Q: What does ML-DD-r2SCANH with spin-orbit coupling give for CdZnSeS (#156)?
A: The estimated bandgap is 2.31 eV.

Task: estimate the ML-HSE06 result for AlCuKF$_6$ (#62).
Answer: estimated bandgap 4.75 eV

Q: What does ML-evGW0 give for WAlAuO$_6$ (#7)?
A: The estimated bandgap is 2.86 eV.

Task: estimate the ML-HSE06 result for AgZrIO6 (P312).
Answer: estimated bandgap 2.04 eV

Task: estimate the ML-DD-RSH-CAM with spin-orbit coupling result for Cd$_3$Na$_2$Br$_8$ (#166).
Answer: estimated bandgap 5.60 eV

Q: What does ML-HSE06 give for Zn2SnB2As3 (P21)?
A: The estimated bandgap is 0.00 eV.

Q: What does ML-HSE06 give for CdMg$_3$CaTe$_5$ (#4)?
A: The estimated bandgap is 3.07 eV.

Task: estimate the ML-HSE06 result for Ti2ZrO6 (Pnnm).
Answer: estimated bandgap 4.03 eV

Task: estimate the ML-HSE06 result for Sr2NdNbO6 (Pc) (remark: 4f levels left out).
Answer: estimated bandgap 5.01 eV

Task: estimate the ML-HSE06 result for Si$_6$H$_7$N$_3$ (#14).
Answer: estimated bandgap 3.69 eV

Task: estimate the ML-G0W0 with spin-orbit coupling result for AuLaO2F2 (P2/m).
Answer: estimated bandgap 4.20 eV

Task: estimate the ML-HSE06 result for TaSn$_3$Se$_2$ (#194).
Answer: estimated bandgap 0.00 eV